- β-Ga2O3/β-Lu0.25Sc1.75O3 on β-Ga2O3(010): an ML model of a dielectric-dependent hybrid + spin-orbit coupling (remark: this method failed a lab check) VBM of β-Ga$_{2}$O$_{3}$ relative to β-Lu$_{0.25}$Sc$_{1.75}$O$_{3}$ -0.2 eV
- junction between NaTa$_{0.75}$Sb$_{0.25}$O$_{3}$ and AgTaO$_{3}$ on LaGaO$_{3}$(001): an ML model of a dielectric-dependent hybrid + spin-orbit coupling (remark: this method failed a lab check) VBM of NaTa$_{0.75}$Sb$_{0.25}$O$_{3}$ relative to AgTaO$_{3}$ -1.2 eV